# Values estimated by a neural network for possibly hypothetical materials

Calculations on Ca₅Rh₂Se₂ (calcium rhodium selenide) in C2/m with ML-hybrid DFT (HSE06) yield an estimated band gap with SOC of 0.34 eV.

Calculations on PrCuSbO in P4/nmm with ML-DFT (r2SCAN) (remark: 4f levels left out) yield an estimated band gap with SOC of 0.00 eV.

Calculations on KRb₈Na₃Ag₄O₈ in P1 with ML-hybrid DFT (HSE06) yield an estimated band gap with SOC of 2.94 eV.

With ML-DFT (r2SCAN), we obtain for intermetallic Sr₂MgRuCa₆ in Fm-3m an estimated band gap with SOC of 0.00 eV.

Calculations on HfGe2Pd4Te4 in Pm with ML-hybrid DFT (HSE06) yield an estimated band gap with SOC of 0.00 eV.

Calculations on TlSeBr₃ in P2₁/m with ML-hybrid DFT (HSE06) yield an estimated band gap with SOC of 2.57 eV.

Calculations on Sc8AsTe3S3 in R-3m with ML-r2SCAN+rVV10 yield an estimated band gap with SOC of 0.00 eV.

With ML-r2SCAN+rVV10, we obtain for K3Y2NpGa2Te9 in P1 an estimated band gap with SOC of 0.84 eV.

Calculations on Ta₄VSi₄Mo₃ in Pmma with ML-DFT (r2SCAN) yield an estimated band gap with SOC of 0.00 eV.

With ML-DFT (r2SCAN), we obtain for NaIr(VO₄)₂ in R-3 an estimated band gap with SOC of 0.18 eV.

With ML-hybrid DFT (HSE06), we obtain for Ba₂TiNb₂O₉ (barium titanium niobium oxide) in R-3 an estimated band gap with SOC of 4.26 eV.

Calculations on SrIr₄SnAs₂ (strontium iridium tin arsenide) in P4/mmm with ML-hybrid DFT (HSE06) yield an estimated band gap with SOC of 0.00 eV.

Calculations on Hf4WS in C2/m with ML-DFT (r2SCAN) yield an estimated band gap with SOC of 0.00 eV.

Calculations on Dy₆SnAs₂S₃ in C2/m with ML-DFT (r2SCAN) (remark: 4f levels left out) yield an estimated band gap with SOC of 0.00 eV.

Calculations on intermetallic Y₆Au₅In in Cmmm with ML-DFT (r2SCAN) yield an estimated band gap with SOC of 0.00 eV.

With ML-DFT (r2SCAN), we obtain for GaPdPtSb (gallium palladium platinum antimonide) in I-4m2 an estimated band gap with SOC of 0.00 eV.